Estimates for ideal, clean interfaces

- Fe(110)/RuB2(210): ML-predicted r²SCAN+rVV10 (remark: this method has passed no lab check, and failed one on pairs that react) interface separation energy 3.85 J/m^2
- cubic KCl(100) with a cubic PbTiO3(100) overlayer: ML-predicted r²SCAN+rVV10 work of separation per unit area 0.41 J/m^2
- cubic NiAl(110) with a cubic YZn(110) overlayer: ML-predicted r²SCAN+rVV10 work of separation per unit area 2.77 J/m^2
- orthorhombic NiSi(111) with a tetragonal SrGa4(101) overlayer: ML-predicted r²SCAN+rVV10 work of separation per unit area 2.39 J/m^2
- cubic Ni(100) with an orthorhombic CoB(001) overlayer: ML-predicted r²SCAN+rVV10 work of separation per unit area 4.46 J/m^2
- hexagonal NbN(10-12) with a tetragonal NbPd3(001) overlayer: ML-predicted r²SCAN+rVV10 work of separation per unit area 4.15 J/m^2
- cubic CuI(110) with a cubic CaF2(110) overlayer: ML-predicted r²SCAN+rVV10 work of separation per unit area 0.24 J/m^2
- P6/mmm BaAg5(11-21) on P63/mmc MoTe2(0001): ML-predicted r²SCAN+rVV10 (remark: this method failed a lab check: work of separation) work of separation per unit area 0.71 J/m^2
- cubic C(111) with a cubic BN(111)B overlayer: ML-predicted r²SCAN+rVV10 work of separation per unit area 4.96 J/m^2
- orthorhombic Cu2CdSiSe4(110) with a trigonal HfS2(0001) overlayer: ML-predicted r²SCAN+rVV10 work of separation per unit area 0.23 J/m^2
- cubic ZrC(100) with a trigonal Ti2O(01-11) overlayer: ML-predicted r²SCAN+rVV10 work of separation per unit area 2.69 J/m^2
- Pm-3m HoRh(111) on P6/mmm HfB2(10-11): ML-predicted r²SCAN+rVV10 work of separation per unit area 3.57 J/m^2